Estimates, from a fitted model

For each compound: ML-estimated Debye temperature [K]; ML-estimated melting point [K]
NiLiAs2 = 302 1000
Sr0.92Ni4Sn3.47Sb8.53 = 265 1100
Re3Ge6.76Ga0.24 = 429 1600
GeAg = 234 690
W6Fe6N = 394 1900
Au2Fe2Cs = 150 1100
GeAu2 = 161 810
Cu5S8 = 325 930
Fe0.4V0.6As2 = 445 1400
Lu0.01Gd0.99Pd3B0.44 = 252 1600
PtAlLu = 225 2000
Mo5Si1.57P1.43 = 397 2100
Li3Ge2Sn4 (No. 194) = 219 680
RbFe2S2 (I4/mmm) = 254 1400
LaSb3Rh = 245 1500
SnPdLa = 239 1600
Ru4CaSb12 = 269 1400
Co2FeF6 = 416 1200
Co2MnO2P2Sr2 = 341 1500
Zr2Sb = 237 2200
LuLaSe3 = 223 1800
CaSn5Rh = 233 1000
SiIr5 = 318 2100
Cu2CaSb2 = 234 1200
Cr3B = 746 2000
Ru5AlP2 = 376 1900
As2BaMg2 = 318 1800
thulium(III) hydride = 426 1400
Mn2NiCd = 286 1300
FeZrSb = 328 1700
BiFSr = 189 1200
Sr3.2Rh8Pb0.8S7 = 286 1500